At the ML-r2SCAN+rVV10 level, Ba7Bi2La2Mg2Te9 [P-1] shows a predicted energy band gap of 1.18 eV.
According to ML-r2SCAN meta-GGA, the (001) surface of Sr5H2Ti2O8 [P21/c] has a valence band maximum below the vacuum level of 4.31 eV.
According to ML-HSE06 hybrid DFT, Ba4O10PtTi2(111) [Cmce] (from the bulk band edges) has a valence band maximum below the vacuum level of 4.93 eV.
According to ML-HSE06 hybrid DFT, a-As–Te–Se (10 at.% As, 50 at.% Te and 40 at.% Se) (remark: a learned potential made the glass) has a predicted gap without tail states of 1.39 eV.
At the ML-r2SCAN meta-GGA level, ordered Mg0.8Cd0.2S(11-20) [P3m1] (from the bulk band edges) shows a valence band maximum below the vacuum level of 6.19 eV.
At the ML-HSE06 hybrid DFT level, Ir vacancy in IrPSe [P213] (remark: further charges may be stable) shows a (0/1-) charge transition level above the VBM of 1.26 eV.
At the ML-r2SCAN+U level, the P_Te–Te_P double antisite in NiO9P2Te [Pnma] (charge: 0) shows a formation energy of a close antisite pair of 2.80 eV.
According to ML-r2SCAN with HSE06's shift, a-Hf0.57Si0.25La0.18O1.91 (remark: a learned potential made the glass; this method failed a lab check) has a predicted Tauc optical gap of 5.79 eV.